Estimated by a model fitted to DFT

an orthorhombic LaScO3(001)/cubic ZnGa2O4(110) junction was studied in ML-estimated r²SCAN+rVV10, where its work of separation equals 2.66 J m⁻². a hexagonal YCo5(10-10)/tetragonal MoO2(101) junction was studied in ML-estimated r²SCAN+rVV10, where its work of separation equals 2.5 J m⁻². Within ML-estimated r²SCAN+rVV10, a tetragonal FeNi(100)/orthorhombic Sr2Sn(100) junction (remark: this method failed a lab check: work of separation) is found to have a work of separation of 1.91 J m⁻². Within ML-estimated r²SCAN+rVV10, I4/mmm NbGa3(101) on P-62m Pd2Si(10-10) is found to have a work of separation of 3.1 J m⁻². Within ML-estimated r²SCAN+rVV10, Ca(111) on HfGeO4(001) (scheelite structure) (remark: this method failed a lab check: a work of adhesion's change between two substrates) is found to have a work of separation of 3.19 J m⁻². Within ML-estimated r²SCAN+rVV10, a hexagonal NiAs(10-10)/tetragonal TiGa3(112) junction is found to have a work of separation of 1.88 J m⁻². a cubic Mo3Al2C(100)/cubic ZrRu(100) junction was studied in ML-estimated r²SCAN+rVV10, where its work of separation equals 4.81 J m⁻². a trigonal V6C5(0001)/trigonal Ba5Ta4O15(0001) junction was studied in ML-estimated r²SCAN+rVV10 (remark: this method failed a lab check: work of separation), where its work of separation equals 0.46 J m⁻². Within ML-estimated r²SCAN+rVV10, an orthorhombic Cu3Sn(001)/hexagonal WC(10-10) junction is found to have a work of separation of 2.43 J m⁻². Within ML-estimated r²SCAN+rVV10, a tetragonal Ta2Si(101)/tetragonal PaAs2(001) junction is found to have a work of separation of 2.47 J m⁻². a hexagonal AuSn(10-10)/hexagonal Lu(10-10) junction was studied in ML-estimated r²SCAN+rVV10, where its work of separation equals 2.94 J m⁻². Within ML-estimated r²SCAN+rVV10, Fm-3m Co2FeAl(110) on Fd-3m PrPt2(100) is found to have a work of separation of 3.39 J m⁻².